Estimated by a model fitted to DFT

Formula; Functional; Work of separation [J/m²]
Fm-3m K2Te(111) on Fd-3m Co3O4(111); ML-estimated r2SCAN+rVV10; 1.17